Approximate values from a learned model for materials that may not exist

Within ML-r²SCAN, tetragonal Au2TaPd3Si4 in P-4m2 is found to have a shear modulus of 40.1 GPa. Within ML-r2SCAN+rVV10 with HSE06 band edges, Fm-3m Al(111) on Fm-3m TbN(100) (remark: this method failed a lab check; 4f levels left out) is found to have an n-type SBH of -0.31 eV. Within ML-r2SCAN+rVV10 with HSE06 band edges, Sb(0001) in contact with SnO2-terminated BaSnO3(001) is found to have an n-type SBH of 0.13 eV. Within ML-r²SCAN, CaZr7C4Bi2H4 in R-3m is found to have a predicted energy gap of 0.00 eV. CuPd(110) on SrO(110) (rock salt structure) was studied in ML-r2SCAN+rVV10 (remark: this method failed a lab check), where its work of separation equals 1.53 J/m2. Within ML-r²SCAN, hexagonal V5Au3B in P6_3/mcm is found to have a room-temperature resistivity of 110 μΩ-cm. Sc on Zn's site in Zn2SnSiP4 in I-4 (in the growth that favours it most) was studied in ML-r2SCAN with HSE06 band edges (remark: further charges may be stable), where its defect formation enthalpy with the Fermi energy at midgap equals 1.70 eV. hexagonal Ce2N2S in P6_3/mmc was studied in ML-r2SCAN+rVV10, where its isotope-pure κph at T = 300 K, averaged over directions (BTE, r2SCAN) equals 15.1 W m-1 K-1. amorphous As50In13Se37 was studied in ML-r²SCAN (remark: a learned potential made the glass), where its total dielectric constant (electronic + ionic) equals 16.4. amorphous Al49S51 was studied in ML-r2SCAN+rVV10 (remark: a learned potential made the glass), where its formation energy equals -0.91 eV atom⁻¹. YAlTiO5 in C2/c was studied in ML-r²SCAN, where its high-frequency dielectric constant ε∞ (r2SCAN) equals 4.35. tetragonal Rb2KCuF6 in I4/m was studied in ML-r²SCAN (remark: without LO-TO splitting), where its highest Γ-point phonon frequency equals 534 cm-1. cubic NaAcAu2 in Fm-3m was studied in ML-r²SCAN, where its compression modulus equals 51.4 GPa. The (110) surface plane of tetragonal EuGa4 in I4/mmm was studied in ML-r²SCAN, where its E_vac − EF equals 3.83 eV. orthorhombic strontium metaniobate (SrNb2O6) in C222_1 was studied in ML-r²SCAN, where its effective hole mass equals 4.4 mₑ. The (10-10) surface of Hf2N2S in P63/mmc (from the bulk band edges) was studied in ML-r²SCAN, where its ionization energy equals 5.56 eV.